In place of calculations or measurements, all entries below give a machine-learned model's estimate of what the named method would yield. Some random noise has been added.

In surrogate r2SCAN, the relaxed work of separation (cost per unit area of detaching the film, with the impurity on the more favourable face) associated with an overlayer of Bi(0001) on NiGe(011) (MnP structure) with 4.2 atoms/nm² of O at the buried interface (remark: not checked against measurements) is about 0.7 J/m2.
As for the interface between Ta(110) and HfO2(-111) (baddeleyite structure) containing Mg at 3/4 monolayer coverage (remark: not checked against measurements), the impurity-modified work of separation with surrogate r2SCAN comes out at 1.1 J/m².
Note on a layer of Au(111) on a substrate of NbC(110) (rock salt structure) with Mg at a dose of 1.2e15 cm^-2 sandwiched between them (remark: this method has passed no lab check, and failed one on pairs that react): relaxed separation energy per unit area with surrogate r2SCAN+rVV10 is about 3.2 J/m2.
The surrogate r2SCAN+rVV10 number for the relaxed work of separation of a film of Fe(110) on Pt-ended delafossite-type PtCoO2(0001) with 4.4 O atoms per square nanometre at the interface (remark: this method has passed no lab check, and failed one on pairs that react) is 4.1 J/m².
We report the surrogate r2SCAN+rVV10 film-substrate work of separation (including relaxation, with the impurity remaining on the surface where it is more stable) for Mg-ended cubic perovskite-type KMgF3(001) coated with CuZn(110), with Cl impurities at 9.6e14 cm⁻² at the boundary (remark: this method failed a lab check: a work of adhesion's change between two substrates) as 0.4 J/m².
This section concerns the Tl(0001)-on-ζ-Fe2N-type Mo2C(110) interface carrying 3/4 ML of F (remark: this method has passed no lab check, and failed one on pairs that react), whose film-substrate work of separation (including relaxation, with the impurity remaining on the surface where it is more stable) in surrogate r2SCAN+rVV10 is about 1.12 J/m².
The predicted relaxed separation work for a layer of Ag(001) on a substrate of fluorite-type CdF2(111) with 2.0 atoms of O per square nanometre sandwiched between them (remark: this method failed a lab check: a work of adhesion's change between two substrates), using surrogate r2SCAN+rVV10, is 0.9 J/m2.
What does surrogate r2SCAN+rVV10 give for the relaxed work of separation of the Os(0001)/HfO2(101) (tetragonal zirconia structure) stack with F at 13.4 atoms per nm² between the layers (remark: this method failed a lab check: a work of adhesion's change between two substrates)? 1.5 J/m2.
The surrogate r2SCAN functional places the work of separation (relaxed separated slabs minus the joined interface, per unit area, with the impurity on its preferred side) for the Pb(001)-on-TaSi2(10-11) (C40 structure) interface carrying 10.8 atoms of Cl per square nanometre (remark: not checked against measurements) at 0.27 J/m2.
For In(101) on B-ended Mo2B(001) (CuAl2 structure) with an amount of Mg equivalent to 3/4 ML between them (remark: not checked against measurements), surrogate r2SCAN gives the relaxed adhesion energy (work per area to split the interface, minimized over which surface keeps the impurity) as 1.5 J/m².
Q: What is the surrogate r2SCAN+rVV10 impurity-modified work of separation for Sn(100) bonded to MoSi-ended A15-type Mo3Si(001) with an amount of B equivalent to 0.90 ML in between (remark: this method has passed no lab check, and failed one on pairs that react)? A: 1.2 J/m2.
The work of separation after relaxation for a layer of Rh(111) on a substrate of rhombohedral perovskite-type LaAlO3(10-14) with an amount of Cl equivalent to 0.50 ML sandwiched between them (remark: this method failed a lab check: a work of adhesion's change between two substrates), according to surrogate r2SCAN+rVV10, is 0.6 J/m².
